ML-r2SCAN meta-GGA gives the (011̄) surface of C₈H₉BrF₃NO (P1, No. 1) an ionization potential of 6.10 eV.
ML-r2SCAN meta-GGA gives the (112) surface of Sr₂ZnO₂(SO₄) (P2₁, No. 4) an ionization potential of 5.77 eV.
ML-r2SCAN meta-GGA predicts that the (010) surface of Ag2MgSiTe4 (Pc) has an ionization potential of 5.47 eV.
ML-r2SCAN meta-GGA predicts that the (001) surface of LaAgMgTe₃ (lanthanum silver magnesium telluride) (P2₁/m, No. 11) has an ionization potential of 5.41 eV.
ML-r²SCAN+rVV10 gives the (110) surface of ordered BeTe₀.₇₅Se₀.₂₅ (P4̄m2, No. 115) an ionization potential of 5.69 eV.
ML-r²SCAN+rVV10 gives the (111) surface of ordered Zr₀.₅Ti₀.₅PdSn (Pm, No. 6) an ionization potential of 4.24 eV.
ML-r²SCAN+rVV10 gives the (010) surface of Ba₂ZnSbAs (P2₁/m, No. 11) an ionization potential of 3.35 eV.
ML-r2SCAN meta-GGA predicts that the (110) surface of Ba(AcF₄)F (Pmn2₁, No. 31) has an ionization potential of 7.77 eV.
ML-r2SCAN meta-GGA gives the (110) surface of LiAc₂AgO₄ (lithium actinium silver oxide) (P4/mmm, No. 123) an ionization potential of 4.80 eV.
ML-r2SCAN meta-GGA predicts that the (001) surface of Sr₃Lu₂O₅Te (P4/mmm, No. 123) has an ionization potential of 6.05 eV.
ML-r2SCAN meta-GGA gives the (11-20) surface of ZnAl4As4Te (R3m) an ionization potential of 5.45 eV.
ML-r2SCAN meta-GGA predicts that the (121) surface of Cu₃Al₄O₉ (copper aluminum oxide) (P1̄, No. 2) has an ionization potential of 5.68 eV.
ML-r2SCAN meta-GGA predicts that the (112̄0) surface of TiGe₃C₄ (P3m1, No. 156) has an ionization potential of 5.08 eV.
ML-r2SCAN meta-GGA gives the (0001) surface of ZnPd3O7 (R-3) an ionization potential of 7.57 eV.
ML-r²SCAN+rVV10 gives the (001) surface of FeSO₃ (Pnma, No. 62) an ionization potential of 5.21 eV.
ML-r²SCAN+rVV10 gives the (0001) surface of GaB2S4 (P-3m1) an ionization potential of 6.01 eV.
ML-r2SCAN meta-GGA predicts that the (110) surface of MgBi₂O₄ (magnesium bismuth oxide) (P4₂/mbc, No. 135) has an ionization potential of 5.90 eV.
ML-r²SCAN+rVV10 gives the (0001) surface of K₇Na₇Ta₂Nb₁₂O₂₈ (P3̄, No. 147) an ionization potential of 2.24 eV.
ML-r²SCAN+rVV10 predicts that the (100) surface of ordered Sn₀.₅Ge₀.₅O₂ (I4̄, No. 82) has an ionization potential of 8.52 eV.
ML-r2SCAN meta-GGA predicts that the (101̄4) surface of KGaO₂ (potassium gallium oxide) (R3̄m, No. 166) has an ionization potential of 4.26 eV.
ML-r2SCAN meta-GGA predicts that the (01-18) surface of In3Si2C2N3 (R3m) has an ionization potential of 4.62 eV.
ML-r²SCAN+rVV10 predicts that the (101) surface of HfO₂ (hafnium oxide) (P4₂/nmc, No. 137) has an ionization potential of 7.35 eV.
ML-r2SCAN meta-GGA gives the (102) surface of Ga₄SiS₄ (I4̄, No. 82) an ionization potential of 5.84 eV.
ML-r2SCAN meta-GGA predicts that the (001) surface of ordered CdSiSb₀.₅As₁.₅ (C2, No. 5) has an ionization potential of 4.76 eV.